Machine-learning estimates, not calculations

* fluorite-type PtIn2(111) deposited on TiAl3-type NbGa3(101): ML-predicted r2SCAN+rVV10 work of separation 2.07 J/m²
* cubic ScAl3(111) deposited on TaN(10-10) (P-62m): ML-predicted r2SCAN+rVV10 work of separation 4.01 J/m²
* Pnnm Pd2B(010) on P63/mmc Mg(10-10): ML-predicted r2SCAN+rVV10 work of separation 2.54 J/m²
* hexagonal YCu5(11-21) deposited on body-centered cubic W(110): ML-predicted r2SCAN+rVV10 work of separation 3.81 J/m²
* hexagonal PtSn(10-10) deposited on rhombohedral NaYS2(10-14): ML-predicted r2SCAN+rVV10 (remark: this method failed a lab check: work of separation) work of separation 0.75 J/m²
* cubic ZrRh3(100) deposited on cubic BaSnO3(100): ML-predicted r2SCAN+rVV10 (remark: this method failed a lab check: work of separation) work of separation 2.64 J/m²
* orthorhombic CuTe(001) deposited on tetragonal TiGa3(112): ML-predicted r2SCAN+rVV10 work of separation 0.74 J/m²
* I41md NbP(101) on P63/mmc Ho(0001): ML-predicted r2SCAN+rVV10 work of separation 3.99 J/m²
* tetragonal CoPt(001) deposited on hexagonal Ta3AlC2(0001): ML-predicted r2SCAN+rVV10 work of separation 5.96 J/m²
* tetragonal SrGa4(112) deposited on B2 TmTl(111): ML-predicted r2SCAN+rVV10 work of separation 1.76 J/m²
* Pm-3m PdCu3(100) on Pm-3n Nb3Sn(110): ML-predicted r2SCAN+rVV10 work of separation 3.98 J/m²
* hexagonal Nb2AlC(0001) deposited on SiC(110) (F-43m): ML-predicted r2SCAN+rVV10 (remark: this method failed a lab check: work of separation) work of separation 4.38 J/m²
* P63/mmc CuS(0001) on R-3 ScCl3(0001): ML-predicted r2SCAN+rVV10 (remark: this method failed a lab check: work of separation) work of separation 0.42 J/m²
* hexagonal NbSe2(0001) deposited on CrB-type TaB(010): ML-predicted r2SCAN+rVV10 work of separation 2.81 J/m²
* TiSi2(010) (Fddd) deposited on tetragonal AgGaSe2(110): ML-predicted r2SCAN+rVV10 (remark: this method failed a lab check: work of separation) work of separation 1.26 J/m²
* Fm-3m Cu(111) on I4/mcm Fe2B(001): ML-predicted r2SCAN+rVV10 work of separation 3.74 J/m²
* tetragonal CaO2(001) deposited on orthorhombic FeSe2(010): ML-predicted r2SCAN+rVV10 work of separation 0.33 J/m²
* face-centered cubic Al(111) deposited on orthorhombic Cr3C2(001): ML-predicted r2SCAN+rVV10 work of separation 3.94 J/m²
* Im-3m W(110) on Cmcm CrB(021): ML-predicted r2SCAN+rVV10 work of separation 6.19 J/m²
* B1 ErAs(100) deposited on orthorhombic Sr3Sn2O7(100): ML-predicted r2SCAN+rVV10 (remark: this method failed a lab check: work of separation) work of separation 1.38 J/m²
* cubic ScSe(100) deposited on tetragonal Rb2HgO2(101): ML-predicted r2SCAN+rVV10 (remark: this method failed a lab check: work of separation) work of separation 0.76 J/m²
* body-centered cubic K(100) deposited on body-centered cubic Li(110): ML-predicted r2SCAN+rVV10 work of separation 0.37 J/m²
* antifluorite Ir2P(110) deposited on orthorhombic Ca3GeO(121): ML-predicted r2SCAN+rVV10 (remark: this method failed a lab check: work of separation) work of separation 2.09 J/m²
* MgCu2-type ScNi2(110) deposited on orthorhombic CaB2O4(001): ML-predicted r2SCAN+rVV10 (remark: this method failed a lab check: work of separation) work of separation 1.03 J/m²
* β-Co(100) deposited on trigonal Ti2O(01-11): ML-predicted r2SCAN+rVV10 work of separation 4.07 J/m²
* cubic HfW2(100) deposited on bct In(001): ML-predicted r2SCAN+rVV10 work of separation 3.53 J/m²
* Y(0001) on Ta2B(101) (CuAl2 structure): ML-predicted r2SCAN+rVV10 (remark: this method has passed no lab check, and failed one on pairs that react) work of separation 3.26 J/m²
* cubic TiN(100) deposited on hexagonal YCuO2(11-22): ML-predicted r2SCAN+rVV10 (remark: this method failed a lab check: work of separation) work of separation 1.46 J/m²
* tetragonal BaO2(001) deposited on rhombohedral Ga2O3(10-11): ML-predicted r2SCAN+rVV10 work of separation 0.78 J/m²
* tetragonal TaRu(110) deposited on zircon-type HfSiO4(101): ML-predicted r2SCAN+rVV10 (remark: this method failed a lab check: work of separation) work of separation 2.21 J/m²
* Fm-3m TbAs(100) on Ima2 Sr2In2O5(100): ML-predicted r2SCAN+rVV10 (remark: this method failed a lab check: work of separation) work of separation 2.26 J/m²
* Fm-3m HoTe(100) on Pm-3m RbAu(100): ML-predicted r2SCAN+rVV10 (remark: this method failed a lab check: work of separation) work of separation 0.74 J/m²